Approximate values from a learned model for known or invented materials.

ML-r2SCAN gives Ti4Mo2As3Ir (space group No. 156) a cohesive energy per atom with spin-orbit coupling (SOC) of 5.23 eV atom⁻¹.
ML-r2SCAN predicts that SmGa3Ra3 (space group No. 176) has a cohesive energy per atom with spin-orbit coupling (SOC) of 2.77 eV atom⁻¹.
ML-r2SCAN gives NiW3B2 (space group No. 42) a cohesive energy per atom with spin-orbit coupling (SOC) of 6.93 eV atom⁻¹.
ML-r2SCAN predicts that LaGe2Sn2 (space group No. 63) has a cohesive energy per atom with spin-orbit coupling (SOC) of 3.89 eV atom⁻¹.
ML-r2SCAN gives Ga4PtPd3 (space group No. 6) a cohesive energy per atom with spin-orbit coupling (SOC) of 4.26 eV atom⁻¹.
ML-r2SCAN predicts that TiRuNiIr (space group Pmmm) has a cohesive energy per atom with spin-orbit coupling (SOC) of 5.95 eV atom⁻¹.
ML-r2SCAN predicts that CrAg4O5 (space group No. 87) has a cohesive energy per atom with spin-orbit coupling (SOC) of 3.67 eV atom⁻¹.
ML-r2SCAN gives SnPt2CoSi (space group No. 129) a cohesive energy per atom with spin-orbit coupling (SOC) of 4.96 eV atom⁻¹.